1. gallium(010)–aluminum fluoride (01−12) interface: ML-r2SCAN+rVV10 with HSE06 band edges Schottky barrier Φ$_n$ 2.35 eV
2. Be(0001) on CaF2(110) (fluorite structure): ML-r2SCAN+rVV10 with HSE06 band edges Schottky barrier Φ$_n$ 4.43 eV
3. titanium nitride (001)–calcium molybdate (001) interface: ML-r2SCAN+rVV10 with HSE06 band edges Schottky barrier Φ$_n$ 0.34 eV
4. niobium(110)–strontium molybdate (112) interface: ML-r2SCAN+rVV10 with HSE06 band edges Schottky barrier Φ$_n$ 0.70 eV
5. Pt(111) on SiO2(111) (α-cristobalite structure): ML-r2SCAN+rVV10 with HSE06 band edges Schottky barrier Φ$_n$ 5.55 eV
6. silver(001)–aluminum nitride (11−20) interface: ML-r2SCAN+rVV10 with HSE06 band edges Schottky barrier Φ$_n$ 2.97 eV
7. yttrium(0001)–aluminum phosphate (10−12) interface: ML-r2SCAN+rVV10 with HSE06 band edges Schottky barrier Φ$_n$ 2.18 eV
8. Cr(110) on Li2CO3(001) (zabuyelite structure): ML-r2SCAN+rVV10 with HSE06 band edges Schottky barrier Φ$_n$ 3.15 eV
9. Ag(001) on K-ended KMgF3(001) (cubic perovskite structure): ML-r2SCAN+rVV10 with HSE06 band edges Schottky barrier Φ$_n$ 5.30 eV
10. titanium nitride (001)–tin dioxide (110) interface: ML-r2SCAN+rVV10 with HSE06 band edges Schottky barrier Φ$_n$ -0.60 eV
11. iron(110)–β-gallia-structured gallium oxide (100) interface: ML-r2SCAN+rVV10 with HSE06 band edges Schottky barrier Φ$_n$ 0.34 eV
12. Al(001) on SnO2(100) (rutile structure): ML-r2SCAN+rVV10 with HSE06 band edges Schottky barrier Φ$_n$ -0.67 eV
13. niobium(110)–zinc metatitanate (0001) interface: ML-r2SCAN+rVV10 with HSE06 band edges Schottky barrier Φ$_n$ 0.80 eV
14. Y(0001) on SnO(001) (litharge structure): ML-r2SCAN+rVV10 with HSE06 band edges Schottky barrier Φ$_n$ -0.31 eV
15. tantalum(110)–scandium nitride (001) interface: ML-r2SCAN+rVV10 with HSE06 band edges Schottky barrier Φ$_n$ -0.46 eV
16. copper(111)–magnesium fluoride (101) interface: ML-r2SCAN+rVV10 with HSE06 band edges Schottky barrier Φ$_n$ 3.37 eV
17. molybdenum(110)–tetragonal zirconia-structured zirconia(001) interface: ML-r2SCAN+rVV10 with HSE06 band edges Schottky barrier Φ$_n$ 1.28 eV
18. gold(001)–aluminum fluoride (11−20) interface: ML-r2SCAN+rVV10 with HSE06 band edges Schottky barrier Φ$_n$ 1.99 eV
19. titanium(0001)–tin dioxide (101) interface: ML-r2SCAN+rVV10 with HSE06 band edges Schottky barrier Φ$_n$ -0.16 eV
20. vanadium(110)–Sn-ended strontium stannate (010) interface: ML-r2SCAN+rVV10 with HSE06 band edges Schottky barrier Φ$_n$ 0.07 eV
21. TiAl(101) on InTaO4(010) (wolframite structure): ML-r2SCAN+rVV10 with HSE06 band edges Schottky barrier Φ$_n$ 1.09 eV
22. cobalt aluminide (110)–α-cristobalite-structured silica(111) interface: ML-r2SCAN+rVV10 with HSE06 band edges Schottky barrier Φ$_n$ 4.55 eV
23. Rh(111) on CeO2(111) (fluorite structure): ML-r2SCAN+rVV10 with HSE06 band edges Schottky barrier Φ$_n$ 0.90 eV
24. Cu(001) on LaPO4(001) (monazite structure): ML-r2SCAN+rVV10 with HSE06 band edges Schottky barrier Φ$_n$ 3.05 eV